CrBaSeO6 (C2, No. 5)
functional: ML-r²SCAN
estimated gap slope with log volume: 0.20 eV

Bi2AuK5 (P63/mmc, No. 194)
functional: ML-r2SCAN+rVV10
estimated gap slope with log volume: -2.30 eV

BaYAsO5 (C2/c)
functional: ML-r²SCAN
estimated gap slope with log volume: -2.22 eV

Ga3Bi8B21Se48 (P1)
functional: ML-r²SCAN
estimated gap slope with log volume: 0.63 eV

Ag2Ca2AsP (P-6m2, No. 187)
functional: ML-r²SCAN
estimated gap slope with log volume: -3.37 eV

CoCr4BaAsS16 (Pc, No. 7)
functional: ML-r²SCAN
estimated gap slope with log volume: 0.76 eV

MoWCu2Ca4O12 (P4/m, No. 83)
functional: ML-r²SCAN
estimated gap slope with log volume: 2.51 eV

Sn2CaSrO6 (C2/c, No. 15)
functional: ML-r²SCAN
estimated gap slope with log volume: -2.26 eV

CsClNbO3 (P21/c, No. 14)
functional: ML-r²SCAN
estimated gap slope with log volume: -0.40 eV

CuZnV4O12 (C2/c)
functional: ML-r²SCAN
estimated gap slope with log volume: 1.07 eV

Zn3SrO4 (Cm, No. 8)
functional: ML-r²SCAN
estimated gap slope with log volume: -1.11 eV

Ti3Li2Br8 (C2/m, No. 12)
functional: ML-r2SCAN+U
estimated gap slope with log volume: 0.98 eV

Dy2SeS2 (Immm, No. 71)
functional: ML-r2SCAN+rVV10
remark: 4f levels left out
estimated gap slope with log volume: 3.17 eV

BiLu3O6 (R-3, No. 148)
functional: ML-r²SCAN
estimated gap slope with log volume: 0.31 eV

Pt4Sr2O9F2 (C2/m, No. 12)
functional: ML-r²SCAN
estimated gap slope with log volume: -1.66 eV

Cu3TaSeS3 (R3m)
functional: ML-r2SCAN+rVV10
estimated gap slope with log volume: 0.88 eV

C18H28Ru2O2 (P4/mbm)
functional: ML-r2SCAN+rVV10
estimated gap slope with log volume: -0.05 eV

K8AsP7O24 (P212121, No. 19)
functional: ML-r²SCAN
estimated gap slope with log volume: -1.64 eV

Rb2SeF6 (Fm-3m, No. 225)
functional: ML-r2SCAN+rVV10
estimated gap slope with log volume: 0.97 eV

C26H40O2 (P-1, No. 2)
functional: ML-r2SCAN+rVV10
estimated gap slope with log volume: 0.65 eV

CuNaY2O4 (P-6m2, No. 187)
functional: ML-r²SCAN
estimated gap slope with log volume: -3.24 eV

ScTeO4F (C2/m, No. 12)
functional: ML-r²SCAN
estimated gap slope with log volume: -2.72 eV

LiFeSe2O8 (P4mm, No. 99)
functional: ML-r2SCAN+U
estimated gap slope with log volume: -0.60 eV

PdNa2F6 (P42/mnm, No. 136)
functional: ML-r²SCAN
estimated gap slope with log volume: -0.48 eV